# Approximate values from a learned model for known or invented materials (not simulated directly)

With ML-r2SCAN with HSE06 band edges, we obtain for substitutional B on the C site in C26H30O19 [C2] (growth conditions most conducive to defect formation) (remark: further charges may be stable) a formation energy ΔEf with the Fermi level at the center of the bandgap of 2.3 eV. Calculations on Fm-3m BaO(100) on Fd-3m ZnGa2O4(110) with ML-r2SCAN+rVV10 (remark: this method failed a lab check) yield a W_sep of 1.0 J m⁻². Calculations on Sc2Pt/c-BN(001) with ML-r2SCAN with HSE06 band edges (remark: this method failed a lab check) yield a Schottky barrier to the conduction band of 3.4 eV. With ML-r2SCANh, we obtain for AlMo(PO4)3 [Pbcn] an estimated band gap of 3.3 eV.